ML-r2SCAN predicts that AlBiC2Y4 (space group P-6m2, no. 187) has a Drude plasma frequency of 3.99 eV. ML-r2SCAN predicts that NGaGe (space group Fddd) has a Drude plasma frequency of 2.77 eV. ML-r2SCAN gives Ni6TaZn (space group P-6m2, no. 187) a Drude plasma frequency of 2.50 eV. ML-r2SCAN predicts that Co2ZnGa (space group P21/c) has a Drude plasma frequency of 2.85 eV. ML-r2SCAN predicts that CaRh2In2 (space group P4/mbm) has a Drude plasma frequency of 4.10 eV. ML-r2SCAN gives IrNbRhTa (space group I-4m2, no. 119) a Drude plasma frequency of 6.83 eV. ML-r2SCAN gives C2SiTi3 (space group R-3m, no. 166) a Drude plasma frequency of 4.32 eV. ML-r2SCAN predicts that Mg3Pt2Zn (space group Pmc21, no. 26) has a Drude plasma frequency of 5.36 eV. ML-r2SCAN gives B10FePa2 (space group Pbam, no. 55) a Drude plasma frequency of 2.57 eV. ML-r2SCAN predicts that Al2Mg5 (space group C2/m, no. 12) has a Drude plasma frequency of 6.78 eV. ML-r2SCAN gives Ga3HfMn8 (space group P3m1, no. 156) a Drude plasma frequency of 1.48 eV. ML-r²SCAN+rVV10 predicts that Nb2CuSe2Te4 (space group C2/m) has a Drude plasma frequency of 2.19 eV. ML-r2SCAN gives Ba4Cu4Nb3 (space group Immm, no. 71) a Drude plasma frequency of 2.41 eV. ML-r2SCAN gives AgCScY2 (space group P4/mmm, no. 123) a Drude plasma frequency of 2.82 eV. ML-r2SCAN gives TiZr5Sr6 (space group Immm) a Drude plasma frequency of 1.82 eV. ML-r2SCAN gives HfTi2NiRh2Al3 (space group Amm2) a Drude plasma frequency of 1.96 eV. ML-r2SCAN gives Pd6ScTa (space group P4/mmm, no. 123) a Drude plasma frequency of 2.49 eV. ML-r2SCAN gives DyIIr3 (space group Pm-3m, no. 221) a Drude plasma frequency of 3.91 eV. ML-r2SCAN predicts that InPt2Sb (space group Pmma, no. 51) has a Drude plasma frequency of 5.74 eV. ML-r2SCAN gives Ag6CoNa4 (space group Im-3m, no. 229) a Drude plasma frequency of 3.71 eV. ML-r2SCAN gives Co4HfSc3 (space group Pmmm, no. 47) a Drude plasma frequency of 4.25 eV. ML-r2SCAN predicts that Au2Pt2Sc4Sr3 (space group Immm, no. 71) has a Drude plasma frequency of 2.42 eV. ML-r2SCAN predicts that Ca2Cu2Ge (space group C2/c, no. 15) has a Drude plasma frequency of 1.98 eV. ML-r2SCAN predicts that AgMo2Ru2TaTi2 (space group Imm2, no. 44) has a Drude plasma frequency of 3.67 eV. ML-r2SCAN gives Ag9CaCo2Sn (space group C2/c, no. 15) a Drude plasma frequency of 3.46 eV. ML-r2SCAN gives Ba3Ca2Au3 (space group I-43m) a Drude plasma frequency of 1.95 eV. ML-r2SCAN predicts that Au3Fe4In2Pu (space group P-4m2, no. 115) has a Drude plasma frequency of 2.83 eV. ML-r2SCAN gives Ag5SnZn2 (space group Immm, no. 71) a Drude plasma frequency of 7.04 eV. ML-r2SCAN predicts that Ag6AlSb (space group P4/mmm, no. 123) has a Drude plasma frequency of 6.38 eV. ML-r2SCAN predicts that Co9Pd (space group Amm2) has a Drude plasma frequency of 6.26 eV. ML-r2SCAN predicts that FeMg2Zr (space group Cmcm, no. 63) has a Drude plasma frequency of 2.66 eV. ML-r2SCAN predicts that Au3In12La3Pd5 (space group P21/m, no. 11) has a Drude plasma frequency of 3.57 eV.